Surrogate-model predictions for known or invented materials (not calculations)

Rb<sub>4</sub>Au<sub>2</sub>S<sub>15</sub> in #9 | ML-r2SCAN and r2SCAN+rVV10 | static relative permittivity: 7.0
Zr<sub>2</sub>TiSi in #86, (100) slab | ML-DFT (r2SCAN) | E<sub>vac</sub> − E<sub>F</sub>: 3.57 eV
junction between β-(In<sub>0.25</sub>Ga<sub>0.75</sub>)<sub>2</sub>O<sub>3</sub> and β-(Al<sub>0.125</sub>Ga<sub>0.875</sub>)<sub>2</sub>O<sub>3</sub> grown on β-Al<sub>1.5</sub>In<sub>0.5</sub>O<sub>3</sub>(010) | an ML model of a dielectric-dependent hybrid + spin-orbit coupling (remark: this method failed a lab check) | valence band offset of the first layer with respect to the second layer: 0.03 eV
Pd<sub>2</sub>Si (10-10) (P-62m) on a NdHg (110) (Pm-3m) substrate | ML-r2SCAN+rVV10 (remark: this method failed a lab check) | work of separation: 2.75 J/m^2
TaNbCd<sub>3</sub>Sn<sub>3</sub>Ge<sub>3</sub> in #81, (102) slab | ML-DFT (r2SCAN) | surface energy σ: 0.79 J/m^2
PaFeZn<sub>2</sub> in #63 | ML-r2SCAN, quasi-harmonic to first order | r²SCAN orientation-averaged coefficient of linear thermal expansion at 300 K: 13.2 10⁻⁶/K
a-Ge<sub>21</sub>Mg<sub>10.7</sub>Ti<sub>5.2</sub>O<sub>63.1</sub> | an ML model of a learned potential | density (d): 3.57 g/cm³
amorphous As39Si14Se26Te21 | ML-r2SCAN with HSE06's shift (remark: a learned potential made the glass; this method failed a lab check) | predicted E<sub>Tauc</sub>: 1.20 eV